Estimated by a model fitted to DFT

Crystal & Functional & Remark & Ideal work of separation (W$_{sep}$) [J/m2] \\
\hline
P4/mbm Hf3Si2(100) on P3121 Te(10-10) & surrogate r2SCAN+rVV10 & this method failed a lab check: work of separation & 2.82 \\
LaN(100) (Fm$\bar{3}$m) with a LiCl(100) (Fm$\bar{3}$m) overlayer & surrogate r2SCAN+rVV10 & - & 0.79 \\
P63mc AlN(11-20) on Pnma Ca2Sn(001) & surrogate r2SCAN+rVV10 & - & 1.25 \\
Fm-3m ThGe(100) on I41/amd HfSiO4(110) & surrogate r2SCAN+rVV10 & this method failed a lab check: work of separation & 0.86 \\